# Learned estimates of DFT results for real and hypothetical materials

1. YCuTe2 (space group P2/m): ML-DFT-r2SCAN electron effective mass 0.39 m_e
2. VMnNaO4 (space group Pnma, No. 62): ML-r2SCAN+U electron effective mass 7.3 m_e
3. Au2Na2P2S6 (space group C2, No. 5): ML-DFT-r2SCAN electron effective mass 0.50 m_e
4. SnK4O4 (space group P-3, No. 147): ML-r2SCAN+rVV10 electron effective mass 0.49 m_e
5. Al2FeTe4 (space group I-42m, No. 121): ML-r2SCAN+rVV10 electron effective mass 2.44 m_e
6. C12H11HgCl2N5O3 (space group P-1): ML-r2SCAN+rVV10 electron effective mass 5.4 m_e
7. Sr2Na2SbP (space group P-6m2): ML-r2SCAN+rVV10 electron effective mass 0.29 m_e
8. InAs2O4F (space group P63/m): ML-DFT-r2SCAN electron effective mass 0.97 m_e
9. OsAg2Cl4F2 (space group C2/m, No. 12): ML-r2SCAN+rVV10 electron effective mass 15.0 m_e
10. CuScSeS (space group P-1, No. 2): ML-DFT-r2SCAN electron effective mass 0.84 m_e
11. YTaO4 (space group P21/c): ML-DFT-r2SCAN electron effective mass 1.07 m_e
12. CsBr4Cl (space group I41/amd): ML-r2SCAN+rVV10 electron effective mass 0.74 m_e
13. PbCs3Br5 (space group Pnma, No. 62): ML-r2SCAN+rVV10 electron effective mass 2.27 m_e
14. Na6Mn2V4O15 (space group P2/c): ML-r2SCAN+U electron effective mass 13.9 m_e
15. SnBeAg2S4 (space group I-42m, No. 121): ML-DFT-r2SCAN electron effective mass 0.215 m_e
16. C5H5ClN4 (space group Cmce): ML-r2SCAN+rVV10 electron effective mass 4.3 m_e